BiAt2Cl in C2/m, monoclinic by ML-r2SCAN+rVV10 => widest phononic band gap 19 cm⁻¹
Sc4BCl6 in Pbam by ML-DFT (r2SCAN) => widest phononic band gap 74 cm⁻¹
Hf3Ti3Nb3C5 in Pm-3m, cubic by ML-DFT (r2SCAN) => widest phononic band gap 181 cm⁻¹
chlorapatite (Ca5(PO4)3Cl) in P63/m, hexagonal by ML-DFT (r2SCAN) => widest phononic band gap 346 cm⁻¹
MgRu2O6 in P321 by ML-DFT (r2SCAN) => widest phononic band gap 22 cm⁻¹
Zn22Co3Pt4Au6 in P31m, trigonal by ML-DFT (r2SCAN) => widest phononic band gap 6 cm⁻¹
CaSe in R3m, rhombohedral by ML-r2SCAN+rVV10 => widest phononic band gap 7 cm⁻¹
Ti2NbPd in Fm-3m by ML-r2SCAN+rVV10 => widest phononic band gap 5 cm⁻¹
Mg2CuTe3 in Cmc21 by ML-r2SCAN+rVV10 => widest phononic band gap 50 cm⁻¹
ErMoO4Cl in P21/c, monoclinic by ML-DFT (r2SCAN) => widest phononic band gap 295 cm⁻¹
CdGeAs2 in I-42d, tetragonal by ML-r2SCAN+rVV10 => widest phononic band gap 17 cm⁻¹
Sr5Ga9 in R-3m, rhombohedral by ML-DFT (r2SCAN) => widest phononic band gap 6 cm⁻¹
V2Br3Cl3 in P212121, orthorhombic by ML-r2SCAN+U+rVV10 => widest phononic band gap 24 cm⁻¹
YBi(PO4)2 in I-4m2, tetragonal by ML-DFT (r2SCAN) => widest phononic band gap 282 cm⁻¹
CrMnWO6 in P-31c, trigonal by ML-r2SCAN+U => widest phononic band gap 32 cm⁻¹
Zn3SeS2 in Fdd2, orthorhombic by ML-r2SCAN+rVV10 => widest phononic band gap 36 cm⁻¹